Estimates, from a fitted model

Columns: ML-estimated bulk modulus K [GPa]; ML-estimated characteristic Debye temperature [K]
Dy3Nb2Ga18: 89 310
K3Bi2Br9: 13.8 130
EuAgH2BiO2: 43.0 200
Y3GaCN: 110 420
K2ZrH6O6: 34.9 390
PtC: 234 320
Nb0.6Mo0.4B2: 287 820
Ti5.032Si2.516Re0.02Al0.432: 136 560